Rough figures, taken from calculations and perturbed at random

Crystal; System; Functional; Result
monoclinic HfO2; 1NN complex of substitutional Ba on the Hf site with the N_O substitutional defect; approximate HSE06; energy of the -1/-3 transition above the valence band top 2.69 eV
sapphire (Al2O3); Ga_Al-N_O complex; approximate HSE06; energy of the +1/0 transition above the valence band top 1.59 eV